These calculated values have been blurred a little, so none is exact

When P at a site normally held by Si with an interstitial O atom as its nearest neighbour in α-quartz SiO2 (P3221) is calculated with approximate HSE06, the transition level below conduction band (0/-1) is 4.44 eV.